# Estimates from a network trained on simulations for materials that may not exist (not first-principles results)

formula & symmetry & system & method & ionization potential [eV] \\
\hline
Zn4Hf3CsN7 (1 1 0) & F-43c & from the bulk band edges & ML-HSE06 hybrid DFT & 4.01 \\
CuBaO2Br (0 0 1) & Cmcm & from the bulk band edges & ML-HSE06 hybrid DFT & 6.50 \\
Al2CaTe4 (0 2 3) & Cccm & from the bulk band edges & ML-r²SCAN+rVV10 & 5.64 \\
ScLaOS2 (0 1 0) & Pca2_1 & from the bulk band edges & ML-r2SCAN meta-GGA & 6.45 \\
MgV4O10·4H2O (1 0 0) & P-1 & from the bulk band edges & ML-r²SCAN+U+rVV10 & 6.24 \\
HfPdO4 (1 1 1) & P2/c & from the bulk band edges & ML-HSE06 hybrid DFT & 7.78 \\
ZnBa2B6O12 (0001) & R-3 & from the bulk band edges & ML-HSE06 hybrid DFT & 6.42 \\
NpO2Br2 & I4/mmm & (213) surface, from the bulk band edges & ML-r2SCAN meta-GGA & 7.15 \\
RhCaLiF6 (2-1-11) & P-31c & from the bulk band edges & ML-HSE06 hybrid DFT & 8.32 \\
SnMnGeF6 (1 1 0) & P4_2nm & from the bulk band edges & ML-r²SCAN+U & 6.16 \\
Zn5CsF11 (0 1 0) & C2/m & from the bulk band edges & ML-r²SCAN+rVV10 & 7.82 \\
Ba2Cd3S7 & F-43m & (110) surface, from the bulk band edges & ML-r2SCAN meta-GGA & 4.85 \\
potassium peroxide (K2O2) & P6_3/mmc & (20-21) slab, from the bulk band edges & ML-r2SCAN meta-GGA & 2.13 \\
Ba3Eu2O6 & I4/mmm & (116) surface, from the bulk band edges & ML-r2SCAN meta-GGA & 3.04 \\
Na2RbBO3 (0 1 0) & Pmmn & from the bulk band edges & ML-r2SCAN meta-GGA & 3.02 \\
CoZnO3 (1 1 0) & C2/c & from the bulk band edges & ML-HSE06 hybrid DFT & 7.58 \\